Machine-learning estimates, not calculations

ML-HSE06 run on orthorhombic HfO2 [Pca2_1], boron–strontium defect pair (B_Hf–Sr_Hf) finished: pairing energy for (B_Hf–Sr_Hf)⁻ formed from B_Hf⁻ + Sr_Hf⁰ (positive means attraction) = 2.02 eV
ML-estimated HSE06 run on zinc-blende InP [F-43m], vacancy of In next to interstitial Cl finished: pairing energy for neutral pair from neutral constituents (positive means attraction) = 2.22 eV
surrogate HSE06 run on bixbyite Sc2O3, vacancy-assisted diffusion of substitutional sulfur on oxygen sites, q=+2 finished: migration barrier = 1.9 eV
surrogate HSE06 run on 2H-WS2 [P6_3/mmc], vacancy–iron defect pair (V_W–Fe_i) (remark: shallow levels aren't counted) finished: transition level ε(-/2-) measured from the VBM = 1.49 eV
ML-predicted HSE06 run on tetragonal HfSiO4 [I4_1/amd], vacancy–potassium defect pair (V_Hf–K_i) (remark: shallow levels aren't counted) finished: transition level ε(2+/+) measured from the VBM = 0.42 eV
estimated HSE06 run on rutile SnO2 [P4_2/mnm], beryllium–magnesium defect pair (Be_Sn–Mg_Sn) (remark: shallow levels aren't counted) finished: transition level ε(+/0) measured from the VBM = 0.36 eV
ML-predicted HSE06 run on cuprite Cu2O, migration of the sulfur interstitial, q=0 finished: migration barrier = 0.6 eV
estimated HSE06 run on A-type La2O3, nitrogen–nitrogen defect pair (N_O–N_O) finished: pairing energy for (N_O–N_O)²⁺ formed from N_O⁰ + N_O²⁺ (positive means attraction) = 2.2 eV